Machine-learning estimates, not calculations

Task: estimate the ML-r2SCAN result for Zr_int, q = 0 in BeO (wurtzite).
Answer: hopping barrier for long-range diffusion 1.33 eV

Task: estimate the ML-predicted HSE06 result for Al on Hf's site next to Lu on Hf's site in baddeleyite-type HfO2.
Answer: binding energy of the 0 complex 1.52 eV

Q: What does ML-HSE06 give for a complex of S substituting for Sb and C on the Ga sublattice at nearest-neighbour separation in zinc-blende GaSb (remark: shallow levels aren't counted)?
A: The +2/0 thermodynamic level (from VBM) is 0.1 eV.

Task: estimate the ML-estimated HSE06 result for the nearest-neighbour pair of a single O interstitial and Mg occupying one Zn site in InGaZnO4 (P2/m) (an ordered alloy).
Answer: pair binding energy for a Fermi level at the conduction band's bottom 0.35 eV

Task: estimate the ML-estimated HSE06 result for barium substituting for copper paired with titanium in place of one copper atom in cuprite Cu2O (remark: shallow levels aren't counted).
Answer: +2/+1 charge-state transition energy above the VBM 1.32 eV

Task: estimate the ML-estimated HSE06 result for a complex of calcium on the silicon site and interstitial nickel in silicon (remark: shallow levels aren't counted).
Answer: position of the 0/-1 level above the VBM 0.88 eV

Task: estimate the ML-predicted HSE06 result for a nearest-neighbor pair of In on the Zr site and Ga in place of one Zr atom in monoclinic ZrO2 (P21/c).
Answer: binding energy (positive if they attract) (Ga_Zr(0) + In_Zr(0) → Ga_Zr–In_Zr(0)) 1.36 eV

Q: What does ML-HSE06 give for sodium substituting for titanium beside boron at a titanium site in anatase TiO2 (remark: shallow levels aren't counted)?
A: The transition level for 0/-1 relative to the VBM is 1.2 eV.